Approximate values: calculated results with some random noise added.

Applied to N_Ge or N_Si at the Ge/Si(001) interface (1.69 × 10¹⁴ atoms per square centimeter) (remark: another sort of site lies lower), approximate r2SCAN gives the segregation energy (from the interior of Ge) as -0.5 eV.
As for Cu as an interstitial at the interface of Al0.25Ga0.75N on GaN(0001) (0.95×10¹⁴ per cm²), the segregation energy (from the interior of Al0.25Ga0.75N) with approximate r2SCAN comes out at -0.06 eV.
Next is Pb-doped W at 650 K, where approximate r2SCAN puts the free energy of segregation to grain boundaries at -2.07 eV.
Estimated metastable transition level above valence band (+3/+2) for the vacancy-silicon pair (Va_N–Si_Al) in wurtzite aluminum nitride (P6_3mc) (approximate HSE06): -0.1 eV.
Method: approximate r2SCAN; property: segregation energy (from the interior of Al0.25Ga0.75N); structure: Be in place of Al or Ga at the interface of Al0.25Ga0.75N on GaN(0001) (0.95×10¹⁴ per cm²); value: 0.0 eV.
